ML-r2SCAN meta-GGA predicts that a neutral vacancy on the O sublattice (V_O) in BaTiSiO5 (C2/c, monoclinic) (in the oxygen-rich limit) has a formation energy of 5.28 eV.

ML-HSE06 hybrid DFT gives Cs2U2Cr2O13 (Amm2, orthorhombic) an estimated band gap of 3.69 eV.